cubic IrSbSe in P2<sub>1</sub>3, Se-site H (HSe)
functional: ML-r2SCAN with HSE06 band edges
remark: further charges may be stable
transition level above valence band (0/-1): 1.2 eV

monoclinic Ag<sub>2</sub>CdSiO<sub>2</sub>S<sub>2</sub> in C2, S vacancy defect (VS)
functional: ML-r2SCAN with HSE06 band edges
remark: further charges may be stable
transition level above valence band (0/-1): 1.8 eV

monoclinic silver indium tungsten oxide (AgInW<sub>2</sub>O<sub>8</sub>) in P2/c, In-site Mg (MgIn)
functional: ML-DD-RSH-CAM
remark: further charges may be stable
transition level above valence band (0/-1): 1.1 eV

monoclinic Fr<sub>2</sub>RbGe<sub>6</sub>S<sub>9</sub> in Cm, S-site N (NS)
functional: ML-r2SCAN with HSE06 band edges
remark: further charges may be stable
transition level above valence band (0/-1): 1.0 eV

cubic MgSe<sub>2</sub> in Pa-3, Se-site Cl (ClSe)
functional: ML-HSE
remark: further charges may be stable
transition level above valence band (0/-1): 1.2 eV

hexagonal Cu1 La3 Se7 Sn1 in P63, substitutional N impurity at the Se site
functional: ML-r2SCAN+rVV10 with HSE06 band edges
remark: further charges may be stable
transition level above valence band (0/-1): 0.5 eV

rhombohedral ScInO<sub>3</sub> in R-3, Sc-site Mg (MgSc)
functional: ML-DD-RSH-CAM
remark: further charges may be stable
transition level above valence band (0/-1): 1.7 eV

tetragonal ZnCdSi<sub>2</sub>P<sub>4</sub> in I-4, Cd-site Se (SeCd)
functional: ML-HSE
remark: further charges may be stable
transition level above valence band (0/-1): 1.6 eV

rhombohedral Be<sub>2</sub>SeS in R-3m, Se-site N (NSe)
functional: ML-r2SCAN+rVV10 with HSE06 band edges
remark: further charges may be stable
transition level above valence band (0/-1): 0.2 eV

tetragonal Cu<sub>2</sub>AlBS<sub>4</sub> in I-4, Cu-site Ti (TiCu)
functional: ML-r2SCAN with HSE06 band edges
remark: further charges may be stable
transition level above valence band (0/-1): 2.6 eV

BaCuAs in P63/mmc, interstitial As
functional: ML-HSE
remark: further charges may be stable
transition level above valence band (0/-1): 0.0 eV

ZrO2 in P21/c, Ni on Zr's site
functional: ML-HSE
remark: further charges may be stable
transition level above valence band (0/-1): 1.1 eV

monoclinic CaGe<sub>4</sub>O<sub>9</sub> in C2, Ge-site Cr (CrGe)
functional: ML-HSE
remark: further charges may be stable
transition level above valence band (0/-1): 3.9 eV

monoclinic AuAsO<sub>4</sub> in C2/c, O-site F (FO)
functional: ML-HSE
remark: further charges may be stable
transition level above valence band (0/-1): 2.9 eV

rhombohedral cadmium metasilicate (CdSiO<sub>3</sub>) in R-3, Si-site Al (AlSi)
functional: ML-HSE
remark: further charges may be stable
transition level above valence band (0/-1): 0.6 eV

Y2O2S in P-3m1, Mg on Y's site
functional: ML-HSE
remark: further charges may be stable
transition level above valence band (0/-1): 0.4 eV

RbSbBrF3 in P-1, Cu on Sb's site
functional: ML-r2SCAN with HSE06 band edges
remark: further charges may be stable
transition level above valence band (0/-1): 1.7 eV

orthorhombic Y<sub>3</sub>ScO<sub>6</sub> in Cmc2<sub>1</sub>, Y vacancy defect (VY)
functional: ML-HSE
remark: further charges may be stable
transition level above valence band (0/-1): 1.3 eV

CuHg2GaS4 in I-42m, Cu vacancy
functional: ML-DD-RSH-CAM
remark: further charges may be stable
transition level above valence band (0/-1): 0.1 eV

trigonal silicon(IV) oxide (SiO<sub>2</sub>) in P3<sub>2</sub>21, O-site N (NO)
functional: ML-HSE
remark: further charges may be stable
transition level above valence band (0/-1): 3.7 eV

orthorhombic Cs<sub>2</sub>RbPO<sub>4</sub> in Imm2, O vacancy defect (VO)
functional: ML-r2SCAN with HSE06 band edges
remark: further charges may be stable
transition level above valence band (0/-1): 5.5 eV

KMnTiSe3 in P-1, Zn on Mn's site
functional: ML-r2SCAN+rVV10 with HSE06 band edges
remark: further charges may be stable
transition level above valence band (0/-1): 1.0 eV

β-potassium tetrahydridoborate, H vacancy defect (VH)
functional: ML-HSE
remark: further charges may be stable
transition level above valence band (0/-1): 6.2 eV

SbAs3Se6 in P21/m, N on Se's site
functional: ML-r2SCAN+rVV10 with HSE06 band edges
remark: further charges may be stable
transition level above valence band (0/-1): 0.0 eV

trigonal MgRu<sub>2</sub>O<sub>6</sub> in P-31m, native O interstitial (O<sub>i</sub>)
functional: ML-r2SCAN with HSE06 band edges
remark: further charges may be stable
transition level above valence band (0/-1): 1.8 eV

monoclinic Li<sub>2</sub>Ti<sub>2</sub>VN<sub>5</sub> in Cc, vanadium vacancy defect (Va<sub>V</sub>)
functional: ML-r2SCAN with HSE06 band edges
remark: further charges may be stable
transition level above valence band (0/-1): 1.5 eV

ZnTa2O6 in P42/mnm, Ni on Zn's site
functional: ML-HSE
remark: further charges may be stable
transition level above valence band (0/-1): 3.9 eV

monoclinic Sr<sub>2</sub>TaN<sub>3</sub> in C2/c, Ta-site vanadium
functional: ML-HSE
remark: further charges may be stable
transition level above valence band (0/-1): 3.0 eV

BaAl2Te4 in P4/nbm, interstitial Te
functional: ML-HSE
remark: further charges may be stable
transition level above valence band (0/-1): 2.0 eV

trigonal Mg<sub>2</sub>TeSe in P3m1, Se-site Bi (BiSe)
functional: ML-r2SCAN+rVV10 with HSE06 band edges
remark: further charges may be stable
transition level above valence band (0/-1): 1.2 eV

tetragonal Ca<sub>5</sub>As<sub>3</sub>P<sub>5</sub>Ir<sub>2</sub> in P4<sub>1</sub>, native P interstitial (P<sub>i</sub>)
functional: ML-r2SCAN with HSE06 band edges
remark: further charges may be stable
transition level above valence band (0/-1): 0.6 eV

monoclinic calcium dihydrogen pyrophosphate (CaH<sub>2</sub>P<sub>2</sub>O<sub>7</sub>) in C2/c, Ca-site Ag (AgCa)
functional: ML-DD-RSH-CAM
remark: further charges may be stable
transition level above valence band (0/-1): 4.9 eV